Rough figures, taken from calculations and perturbed at random

formula  space group  system  method  remark  result
IGZO  P2/m  Li dopant on a Zn site neighboring a Sn dopant on a Ga site, an ordered alloy  approximate HSE06  -  (2+/+) CTL above the VBM -0.6 eV
monoclinic gallium oxide  -  oxygen divacancy  approximate HSE06  -  (2+/0) CTL above the VBM 3.46 eV
ordered Hf0.5Zr0.5O2  Pc  Sc dopant on a Hf site neighboring an Y dopant on a Hf site, an ordered alloy  approximate HSE06  the host may rearrange around Sc_Hf–Y_Hf(+1)  (+/0) CTL above the VBM 0.86 eV
diamond cubic Si  Fd-3m  Sn on Si's site next to Zn on Si's site  approximate HSE06  at or just beyond a band edge in HSE06  (+/0) CTL above the VBM -0.72 eV
α-quartz SiO2  P3221  Al on Si's site next to C on Si's site  approximate HSE06  -  (0/-) CTL above the VBM 1.96 eV
wurtzite aluminum nitride  -  Ga dopant on an Al site neighboring a Ti dopant on an Al site  approximate HSE06  -  (0/-) CTL above the VBM 4.89 eV
cubic diamond (carbon)  -  N substitutional neighboring a Si substitutional  approximate HSE06  -  (0/-) CTL above the VBM 4.2 eV
ferroelectric orthorhombic hafnium oxide  -  In dopant on a Hf site  approximate HSE06  the host may rearrange around In_Hf(+1)  (+/0) CTL above the VBM 0.79 eV
alpha-SnO  P4/nmm  In on Sn's site next to a vacancy of Sn  approximate HSE06  -  (-/3-) CTL above the VBM 0.18 eV
zinc-blende aluminum arsenide  F-43m  O dopant on an As site neighboring an As vacancy defect  approximate HSE06  the host may rearrange around O_As–v_As(0); the host may rearrange around O_As–v_As(-1); O_As–v_As can rearrange into a lower defect  (0/-) CTL above the VBM 1.46 eV
MgO  Fm-3m  Ga on Mg's site next to a vacancy of Mg  approximate HSE06  -  (+/0) CTL above the VBM 0.83 eV
B4 zinc oxide  -  zinc divacancy  approximate HSE06  the host may rearrange around v_Zn–v_Zn(-1)  (-/3-) CTL above the VBM 1.93 eV
bixbyite yttrium oxide  -  Ge dopant on an Y site  approximate HSE06  some electrons of Ge_Y(-2) may be the host's own; some electrons of Ge_Y(-3) may be the host's own  (2-/3-) CTL above the VBM 5.07 eV
baddeleyite (zirconia)  -  Ca dopant on a Zr site neighboring a N dopant on an O site  approximate HSE06  the host may rearrange around Ca_Zr–N_O(0)  (+/0) CTL above the VBM 1.67 eV
4H-SiC  P63mc  Ge on Si's site next to a vacancy of Si  approximate HSE06  Ge_Si–v_Si can rearrange into a lower defect  (2-/3-) CTL above the VBM 2.99 eV
alpha-alumina  -  Zn dopant on an Al site neighboring an Al vacancy defect  approximate HSE06  Zn_Al–v_Al(+1) can rearrange into a lower defect; Zn_Al–v_Al(0) can rearrange into a lower defect; Zn_Al–v_Al can rearrange into a lower defect  (+/0) CTL above the VBM 0.72 eV